Estimates for ideal, clean interfaces

Q: What does surrogate r2SCAN+rVV10 give for P213 PtAl(110) on P2/c MgWO4(010) (remark: this method failed a lab check: work of separation)?
A: The W_sep is 1.23 J/m2.

Task: estimate the surrogate r2SCAN+rVV10 result for Ru(0001)/InGaP2(001) [zincblende (100)] (remark: this method failed a lab check: work of separation).
Answer: W_sep 3.04 J/m2

Task: estimate the surrogate r2SCAN+rVV10 result for P63/mmc MoTe2(0001) on P63/mmc InSe(0001).
Answer: W_sep 0.26 J/m2

Task: estimate the surrogate r2SCAN+rVV10 result for MgAl2O4(111)/MgGeN2(010).
Answer: W_sep 2.33 J/m2

Task: estimate the surrogate r2SCAN+rVV10 result for CuAl2(101)/WN(10-10).
Answer: W_sep 1.8 J/m2

Q: What does surrogate r2SCAN+rVV10 give for Cu(110)/La2Si2O7(001) (remark: this method failed a lab check: work of separation)?
A: The W_sep is 0.89 J/m2.

Task: estimate the surrogate r2SCAN+rVV10 result for CaMg2N2(0001)/CdAs2(100).
Answer: W_sep 0.83 J/m2

Q: What does surrogate r2SCAN+rVV10 give for Sr2B2O5(001)/PdS(110)?
A: The W_sep is 0.44 J/m2.